Rough figures, taken from calculations and perturbed at random

## monoclinic HfO2 in P21/c, Nb on Hf's site next to interstitial N
approximate HSE06 hybrid DFT results
remark: Nb_Hf–N_i can rearrange into a lower defect
charge-state transition level (4+/3+) referenced to the VBM: 1.4 eV